# Output of a DFT surrogate for real and hypothetical materials

According to ML-r²SCAN + spin-orbit coupling, TlSrYCl6 (P-31c) has a valence-band spin-splitting coefficient α of 0.0000 eV Å.
At the ML-r²SCAN shifted to the HSE06 gap level, LaAgO2 (P2/m) shows a direct absorption onset at α = 10 μm⁻¹ of 4.32 eV.